Surrogate-model predictions

compound	space group	system	theory	remark	result
4H-SiC	-	one Al atom in place of a host Si atom directly beside interstitial N	ML-estimated HSE06	shallow levels aren't counted	+1/0 ionization level above the VBM 0.53 eV
monoclinic HfO2	-	complex of As substituting for O and the Sc-on-Hf substitution at nearest-neighbour separation	ML-predicted HSE06	shallow levels aren't counted	ε(+6/+4) above the valence band maximum 1.11 eV
alpha-GaN	-	nearest-neighbor pair of an extra, interstitial beryllium atom and a vacancy on the nitrogen site	estimated HSE06	shallow levels aren't counted	+3/+1 ionization level above the VBM 1.56 eV
wurtzite AlN	-	complex of Sc substituting for Al and the As_Al substitutional defect at nearest-neighbour separation	ML-predicted HSE06	shallow levels aren't counted	E(+1/0) − E_VBM 3.07 eV
InGaZnO4	P2/m	As at a Ga site paired with a vacant In site, an ordered alloy	ML-HSE06	shallow levels aren't counted	ε(+2/0) − E_V 0.7 eV
diamond cubic Si	Fd-3m	extra Ni atom between lattice sites with one Ag atom in place of a host Si atom as its nearest neighbour	surrogate HSE06	shallow levels aren't counted	position of the +1/0 level above the VBM 0.2 eV
α-Al2O3	-	Mg substituting for Al adjacent to C at an interstitial site	surrogate HSE06	shallow levels aren't counted	ε(+3/+1) referenced to the valence band edge 2.66 eV
cuprite Cu2O	-	potassium in place of one copper atom next to a titanium atom occupying a copper site	estimated HSE06	shallow levels aren't counted	ε(+1/0) − E_V 1.83 eV